Estimates, from a fitted model

# ML-estimated formation enthalpy [eV/atom]; ML-estimated mean atomic volume [Å³]
RuWO5 | -1.68 12.83
Hf(TiO3)2 | -3.44 11.03
NdSc (space group Pnma) | -0.09 29.3
TeCl2 | -0.51 29.7
Sc2S | -1.46 19.63
Gd2LaBr3N2 | -2.10 23.7
Rb3SrMg3Cl11 | -2.39 27.1
HoMg4 (space group P63/mmc) | -0.06 24.8
Li2W3O10 | -2.27 11.43
Y5Nd3O12 (space group Pnma) | -3.86 14.91
SnC | 0.49 15.80
MgNb2C3 | -0.47 11.41
Eu5Ni2 | -0.17 32.2
Hg3AsSe4Cl | -0.32 26.4
Sm2Ge2O7 | -2.91 13.20
CoBBr5 | -0.64 27.5